| compound | space group | theory | remark | result |
|---|---|---|---|---|
| Cr4O5F2 | P1 | ML-r²SCAN+U and HSE06 | - | electronic dielectric constant 4.11 |
| amorphous Nb0.9La0.1S2.4 gate dielectric on GaN | - | ML-r²SCAN with hybrid band edges | a learned potential made the glass; this method failed a lab check | ΔE_c (barrier for electrons) 0.81 eV |